These calculated values have been blurred a little, so none is exact.

In this work, the work of adhesion Wad for rigid separation for the a-HfO2–crystalline Ti3Ag interface, with 2 interfacial O atoms per nm² (remark: a learned potential made the glass) at the approximate DFT (r2SCAN) level is about 3.8 J/m^2.
What does approximate DFT (r2SCAN) give for the ΔE_seg per defect of the Σ13(134) boundary of W with S and P co-segregated to the spacious and compact substitutional sites, respectively? about -2.06 eV.
If approximate r²SCAN with HSE06 band edges is used for Ti2N on a CdS(10-10) substrate (remark: this method failed its lab check), the resulting hole barrier height is about 1.89 eV.
If approximate DFT (r2SCAN) is used for Na_i at the Si/Si0.75Ge0.25(001) heterointerface (1.66×10¹⁴ per cm²) (remark: the alloy is an ordered stand-in), the resulting ΔE (main interface site → interstitial site in bulk Si0.75Ge0.25) is -0.1 eV.
For the (Fe_Ga + Zn_Ga) complex in β-gallium oxide (C2/m, no. 12), the (2+/+) defect level above the top of the valence band expected from approximate DFT (r2SCAN) is -0.20 eV.
If you need the work of separation W_sep for Ru4Si3(001) [Pnma]/ZrB12(100) [Fm-3m], approximate r²SCAN+rVV10 gives about 3.35 J/m^2.
Here the hole barrier height for RhSi on BAs(110) (remark: this method failed a lab check: a barrier's change between two contacts on one III–V crystal; this method failed a lab check: a barrier's change between two nitrides or other such compounds on Si or Ge) is given by approximate r²SCAN with HSE06 band edges as 0.3 eV.
Q: What is the approximate hybrid DFT (HSE06) (0/-) defect level above the top of the valence band for Ba on Hf's site next to W on Hf's site in monoclinic HfO2 (P21/c)? A: 3.88 eV.
Using approximate hybrid DFT (HSE06), we find that the binding energy Eb (isolated defects minus complex) for neutral pair from neutral constituents for the (Cl_O + Zr_Ga) complex in β-gallium oxide is about -0.71 eV.
What does approximate DFT (r2SCAN) give for the substitutional impurity energy on the arsenic site in the bulk region of In0.5Ga0.5As, referenced to the principal interface site of tellurium substituted for arsenic at the interface of In0.5Al0.5As grown on In0.5Ga0.5As(001) (1.44×10¹⁴ per cm²)? about -0.1 eV.
The short answer is that the approximate PBE0 binding energy Eb (isolated defects minus complex) for B_Si⁻ + O_N⁻ ⇌ (B_Si-O_N)²⁻ for the (B_Si + O_N) complex in beta-silicon nitride (remark: the host may rearrange around O_N(-1)) is about -0.6 eV.
The predicted dopant energy in bulk Si relative to bulk Si0.75Ge0.25 for Na_i at the Si/Si0.75Ge0.25(001) heterointerface (1.66×10¹⁴ per cm²) (remark: the alloy is an ordered stand-in), using approximate hybrid DFT (HSE06), is 0.12 eV.
The approximate hybrid DFT (HSE06) number for the binding energy Eb (isolated defects minus complex) for neutral pair from neutral constituents of Mg on Ga's site next to N on P's site in zinc-blende GaP (F-43m) is 1.23 eV.
